## cubic CoAl (100)/orthorhombic Bi2TeO5 (100) interface
ML-r²SCAN+rVV10 with HSE06 band edges results
remark: this method failed a lab check
Schottky barrier height for electrons: 1.15 eV

## monoclinic CuAl (10-1)/tetragonal ZnF2 (110) interface
ML-r²SCAN+rVV10 with HSE06 band edges results
remark: this method failed a lab check
Schottky barrier height for electrons: 0.90 eV

## tetragonal Sn (110)/rhombohedral Ga7Te10 (01-12) interface
ML-r²SCAN+rVV10 with HSE06 band edges results
remark: this method failed a lab check
Schottky barrier height for electrons: 0.92 eV

## rhombohedral NiS (10-11)/tetragonal CaWO4 (001) interface
ML-r²SCAN+rVV10 with HSE06 band edges results
remark: this method failed a lab check
Schottky barrier height for electrons: 1.74 eV

## Im-3m Na(110) on P63mc GaN(11-20)
ML-r²SCAN+rVV10 with HSE06 band edges results
remark: this method failed a lab check
Schottky barrier height for electrons: 0.80 eV

## Fm-3m Pt(100) on P4mm BaTiO3(110)
ML-r²SCAN+rVV10 with HSE06 band edges results
remark: this method failed a lab check
Schottky barrier height for electrons: 0.45 eV

## hexagonal PdTe (10-10)/hexagonal CdS (11-20) interface
ML-r²SCAN+rVV10 with HSE06 band edges results
remark: this method failed a lab check
Schottky barrier height for electrons: 0.72 eV

## I4/mmm TiAl3(101) on C2/c SrSiO3(10-1)
ML-r²SCAN+rVV10 with HSE06 band edges results
remark: this method failed a lab check
Schottky barrier height for electrons: 1.40 eV

## Pm-3n Nb3Sn(110) on F-43m CdS(110), fit 2
ML-r²SCAN+rVV10 with HSE06 band edges results
remark: this method failed a lab check
Schottky barrier height for electrons: 0.11 eV

## hexagonal PtSn (10-11)/cubic ZnS (111)A interface, lattice match 2
ML-r²SCAN+rVV10 with HSE06 band edges results
remark: this method failed a lab check
Schottky barrier height for electrons: 1.77 eV

## orthorhombic Zr2Se (100)/cubic ZnSe (100) interface, lattice match 2
ML-r²SCAN+rVV10 with HSE06 band edges results
remark: this method failed a lab check
Schottky barrier height for electrons: 0.80 eV

## tetragonal RuO2 (101)/trigonal TiS2 (0001) interface
ML-r²SCAN+rVV10 with HSE06 band edges results
remark: this method failed a lab check
Schottky barrier height for electrons: 0.22 eV

## hexagonal TaB2 (10-11)/trigonal Mg4Nb2O9 (0001) interface
ML-r²SCAN+rVV10 with HSE06 band edges results
remark: this method failed a lab check
Schottky barrier height for electrons: 2.00 eV

## Fm-3m ScSb(100) on Fm-3m CaO(100)
ML-r²SCAN+rVV10 with HSE06 band edges results
remark: this method failed a lab check
Schottky barrier height for electrons: 2.29 eV

## cubic Rh2P (110)/tetragonal AgInTe2 (110) interface
ML-r²SCAN+rVV10 with HSE06 band edges results
remark: this method failed a lab check
Schottky barrier height for electrons: 0.12 eV

## cubic Pt (111)/orthorhombic Ba2ZnSb2 (011) interface
ML-r²SCAN+rVV10 with HSE06 band edges results
remark: this method failed a lab check
Schottky barrier height for electrons: 0.37 eV

## Fd-3m LaRu2(111) on Immm K2PtS2(011)
ML-r²SCAN+rVV10 with HSE06 band edges results
remark: this method failed a lab check
Schottky barrier height for electrons: 0.39 eV

## Fm-3m LaS(100) on P63mc CdS(10-10)
ML-r²SCAN+rVV10 with HSE06 band edges results
remark: this method failed a lab check
Schottky barrier height for electrons: -0.10 eV

## P63/mmc Ti2AlC(0001) on Pmn21 Cu2MgSiS4(110)
ML-r²SCAN+rVV10 with HSE06 band edges results
remark: this method failed a lab check
Schottky barrier height for electrons: 1.43 eV

## cubic HoAs (100)/monoclinic LuNbO4 (110) interface
ML-r²SCAN+rVV10 with HSE06 band edges results
remark: this method failed a lab check; 4f levels left out
Schottky barrier height for electrons: 1.33 eV

## cubic YMg (100)/4H SiC (11-20) interface
ML-r²SCAN+rVV10 with HSE06 band edges results
remark: this method failed a lab check
Schottky barrier height for electrons: 1.89 eV

## Fm-3m Ir(111) on P42/mnm MgF2(110)
ML-r²SCAN+rVV10 with HSE06 band edges results
remark: this method failed a lab check
Schottky barrier height for electrons: 3.50 eV

## tetragonal Mo5Si3 (110)/orthorhombic LaAsTe (101) interface
ML-r²SCAN+rVV10 with HSE06 band edges results
remark: this method failed a lab check
Schottky barrier height for electrons: 0.11 eV

## cubic CoSi2 (110)/rhombohedral LiTaO3 (11-20) interface
ML-r²SCAN+rVV10 with HSE06 band edges results
remark: this method failed a lab check
Schottky barrier height for electrons: 1.00 eV

## I4/mmm TiAl3(001) on P4/nmm PrSF(001)
ML-r²SCAN+rVV10 with HSE06 band edges results
remark: this method failed a lab check; 4f levels left out
Schottky barrier height for electrons: -0.23 eV

## cubic CoSi (110)/trigonal La2O3 (0001) interface
ML-r²SCAN+rVV10 with HSE06 band edges results
remark: this method failed a lab check
Schottky barrier height for electrons: 2.02 eV

## P63/mmc Ti(10-11) on P21/m PbTi3O7(100)
ML-r²SCAN+rVV10 with HSE06 band edges results
remark: this method failed a lab check
Schottky barrier height for electrons: 0.38 eV

## P4/mmm FePt(001) on C2/c Y2GeO5(20-1)
ML-r²SCAN+rVV10 with HSE06 band edges results
remark: this method failed a lab check
Schottky barrier height for electrons: 1.59 eV

## hexagonal Tc (10-10)/orthorhombic Zn2SnO4 (010) [spinel (110)] interface
ML-r²SCAN+rVV10 with HSE06 band edges results
remark: this method failed a lab check
Schottky barrier height for electrons: 0.11 eV

## orthorhombic Ru5Si3 (010)/hexagonal AlN (11-20) interface
ML-r²SCAN+rVV10 with HSE06 band edges results
remark: this method failed a lab check
Schottky barrier height for electrons: 2.84 eV

## hexagonal NbSi2 (10-10)/orthorhombic Bi2MoO6 (100) interface
ML-r²SCAN+rVV10 with HSE06 band edges results
remark: this method failed a lab check
Schottky barrier height for electrons: 0.18 eV

## Fm-3m HfN(100) on Pnma CaSnO3(010), fit 4
ML-r²SCAN+rVV10 with HSE06 band edges results
remark: this method failed a lab check
Schottky barrier height for electrons: 0.04 eV